Q: What does ML-DFT (r2SCAN) give for HoAl2SnPd (#99)?
A: The T_vis of a 10 nm film is 19 %.

Task: estimate the ML-DFT (r2SCAN) result for YAu4Zn2 (I4/mmm).
Answer: T_vis of a 10 nm film 24 %

Q: What does ML-DFT (r2SCAN) give for TaAg3 (#123)?
A: The T_vis of a 10 nm film is 30 %.

Task: estimate the ML-DFT (r2SCAN) result for NbV3N2As2 (P3m1).
Answer: T_vis of a 10 nm film 22 %

Task: estimate the ML-DFT (r2SCAN) result for UZr7B16 (#164).
Answer: T_vis of a 10 nm film 24 %

Task: estimate the ML-DFT (r2SCAN) result for CaMgCo4In2 (#25).
Answer: T_vis of a 10 nm film 27 %

Task: estimate the ML-DFT (r2SCAN) result for Mg4NiB10 (#191).
Answer: T_vis of a 10 nm film 46 %

Task: estimate the ML-DFT (r2SCAN) result for Mn3Ru (#123).
Answer: T_vis of a 10 nm film 17 %

Q: What does ML-DFT (r2SCAN) give for Ba5CaCr14Ag7 (#139)?
A: The T_vis of a 10 nm film is 32 %.

Q: What does ML-DFT (r2SCAN) give for Ho6Ge2As3Se (#12)?
A: The T_vis of a 10 nm film is 47 %.

Q: What does ML-DFT (r2SCAN) give for CsInGe (#156)?
A: The T_vis of a 10 nm film is 39 %.

Task: estimate the ML-DFT (r2SCAN) result for Ca2Sr2In3Ga (#8).
Answer: T_vis of a 10 nm film 28 %

Q: What does ML-DFT (r2SCAN) give for Zr6Ni16As7 (Fm-3m)?
A: The T_vis of a 10 nm film is 24 %.

Task: estimate the ML-DFT (r2SCAN) result for LaCa2Pd (Pc).
Answer: T_vis of a 10 nm film 43 %

Q: What does ML-DFT (r2SCAN) give for BaMgRe3 (#119)?
A: The T_vis of a 10 nm film is 22 %.

Q: What does ML-DFT (r2SCAN) give for Sr2NiPd3Sb4 (#115)?
A: The T_vis of a 10 nm film is 53 %.

Q: What does ML-DFT (r2SCAN) give for Co2Pd2As (#166)?
A: The T_vis of a 10 nm film is 26 %.

Task: estimate the ML-DFT (r2SCAN) result for Sc3Al9Zn5Pd4Rh3 (Cmmm).
Answer: T_vis of a 10 nm film 32 %

Q: What does ML-r²SCAN+rVV10 give for La3AlAs (#194)?
A: The T_vis of a 10 nm film is 30 %.

Q: What does ML-DFT (r2SCAN) give for Ti2In5Ge4Mo5 (#183)?
A: The T_vis of a 10 nm film is 19 %.

Q: What does ML-DFT (r2SCAN) give for Y2RhAg (Pnma)?
A: The T_vis of a 10 nm film is 29 %.

Q: What does ML-DFT (r2SCAN) give for Mg2Ir3Si (R-3m)?
A: The T_vis of a 10 nm film is 21 %.

Task: estimate the ML-DFT (r2SCAN) result for BaYRhIn (P-4m2).
Answer: T_vis of a 10 nm film 35 %

Task: estimate the ML-DFT (r2SCAN) result for La2Pb5Sn3 (#123).
Answer: T_vis of a 10 nm film 19 %